{"compound": "BaSrTiF6", "space_group": "P3m1", "method": "ML-r2SCAN+U", "formation energy [eV per atom]": -3.88}
{"compound": "BaPdO3", "space_group": "Amm2", "system": "V_Ba migration, ion charge: 2, path: the easiest", "method": "ML-r2SCAN on a learned potential's paths", "migration barrier [eV]": 2.39}
{"compound": "hexagonal AlN(11-20) with a B2 HoMg(100) overlayer, coincidence cell 4", "method": "ML-r2SCAN+rVV10", "remark": "this method failed a lab check", "work of separation [J/m²]": 2.30}
{"compound": "CsRbP2S6", "space_group": "Pmmn", "method": "ML-DFT (r2SCAN)", "estimated band gap [eV]": 2.47}
{"compound": "ordered Hf3Si0.5Sn1.5C", "space_group": "P63/mmc", "method": "ML-DFT (r2SCAN)", "remark": "without LO-TO splitting", "highest zone-center phonon frequency [cm⁻¹]": 593}
{"compound": "MnAu3", "space_group": "Pm-3m", "system": "Au–Mn exchange defect, charge: 0", "method": "ML-DFT (r2SCAN)", "energy to exchange two nearby atoms [eV]": 0.23}
{"compound": "Pnma GeS(001) on Fd-3m La2Zr2O7(110)", "method": "ML-r2SCAN+rVV10 with HSE06 band edges", "valence offset (film less substrate) [eV]": 2.82}
{"compound": "bilayer FeCl3 (space group 12)", "method": "ML-r2SCAN+rVV10", "remark": "this method failed a lab check", "work of separation [J/m²]": 0.192}
{"compound": "single-layer SnS/RuO2(110) interface", "method": "ML-r2SCAN+rVV10", "unrelaxed work of separation [J/m²]": 1.90}
{"compound": "SiO2/HfO2 (amorphous, oxide dipole layer with Mo/Pr = 50/50)", "method": "ML-DFT (r2SCAN)", "remark": "a learned potential made the glass; this method failed a lab check; the HfO2 is largely crystalline", "threshold shift [V]": -0.401}
{"compound": "Ba2BN2F", "space_group": "Pnma", "method": "ML-hybrid DFT (HSE06)", "electronic permittivity": 3.52}
{"compound": "Np3Sc3Cu7Ge7 (011) surface", "space_group": "Imma", "method": "ML-DFT (r2SCAN)", "work function [eV]": 3.81}
{"compound": "KH2AsO4·H2O (100) surface", "space_group": "P21/m", "system": "from the bulk band edges", "method": "ML-hybrid DFT (HSE06)", "ionization potential [eV]": 7.63}
{"compound": "LiAuSe4", "space_group": "P2/c", "method": "ML-DFT (r2SCAN)", "estimated band gap [eV]": 0.47}
{"compound": "YSiS3", "space_group": "R-3", "system": "neutral sulfur vacancy, sulfur-rich environment", "method": "ML-r2SCAN+rVV10", "formation energy [eV]": 3.51}
{"compound": "C14H24Cl12MnP8Nb6", "space_group": "Fm-3m", "method": "ML-r2SCAN+rVV10 and HSE06", "electronic permittivity": 3.90}